Rough figures, taken from calculations and perturbed at random

Formula, Symmetry, System, Method, Result
beta-Ga2O3, C2/m, Ca on Ga's site next to Hf on Ga's site, approximate HSE06, binding energy (positive if they attract) (Fermi level at the conduction band's bottom) 0.5 eV
monoclinic HfO2, -, magnesium–tin defect pair (MgHf–SnHf), approximate HSE06, binding energy (positive if they attract) (Mg_Hf(-2) + Sn_Hf(0) → Mg_Hf–Sn_Hf(-2)) -0.25 eV